Machine-learning estimates, not calculations

Within ML-predicted HSE06, Li at an interstitial site next to P substituting for C in 4H-SiC (remark: shallow levels aren't counted) is found to have a ε(+2/0) − E_V of 2.51 eV.

Within surrogate HSE06, a complex of Si at a site normally held by O and a single O interstitial at nearest-neighbour separation in baddeleyite (ZrO2) (remark: shallow levels aren't counted) is found to have a +6/+4 level, VBM-referenced of 1.03 eV.